Surrogate-model predictions

- CoAl(111) (Pm-3m)/RuAs2(010) (Pnnm) interface: ML-estimated r2SCAN+rVV10 (remark: this method failed a lab check: work of separation) ideal work of separation 2.92 J m-2
- HfMo2(110) (Fd-3m)/HgPo(100) (Fm-3m) interface: ML-estimated r2SCAN+rVV10 ideal work of separation 2.9 J m-2
- LaPb3(110) (Pm-3m)/RbDyS2(10-14) (R-3m) interface: ML-estimated r2SCAN+rVV10 (remark: this method failed a lab check: work of separation) ideal work of separation 0.88 J m-2
- FeS2(100) (Pa-3)/SrHfO3(010) (Pnma) interface: ML-estimated r2SCAN+rVV10 ideal work of separation 0.67 J m-2
- Sr3P2O8(0001) (R-3m)/Rb2O(111) (Fm-3m) interface: ML-estimated r2SCAN+rVV10 ideal work of separation 0.65 J m-2
- R-3m SrCN2(01-12) on Fddd InOF(100): ML-estimated r2SCAN+rVV10 ideal work of separation 1.45 J m-2
- Fe(110) (Im-3m)/ZnS(10-10) (P6_3mc) interface: ML-estimated r2SCAN+rVV10 (remark: this method failed a lab check: work of separation) ideal work of separation 1.71 J m-2
- Fm-3m LaMg3(110) on Cc Ga2Se3(010): ML-estimated r2SCAN+rVV10 (remark: this method failed a lab check: work of separation) ideal work of separation 1.7 J m-2
- LaPd3(110) (Pm-3m)/SnO2(110) (P4_2/mnm) interface: ML-estimated r2SCAN+rVV10 (remark: this method failed a lab check: work of separation) ideal work of separation 2.07 J m-2
- Bi(0001) on V2C(111) (ζ-Fe2N structure): ML-estimated r2SCAN+rVV10 (remark: this method has passed no lab check, and failed one on pairs that react) ideal work of separation 1.68 J m-2
- Cu(100) (Fm-3m)/Th(110) (Fm-3m) interface: ML-estimated r2SCAN+rVV10 ideal work of separation 2.65 J m-2
- ScNi2(100) (Fd-3m)/TiSb2(110) (I4/mcm) interface: ML-estimated r2SCAN+rVV10 ideal work of separation 3 J m-2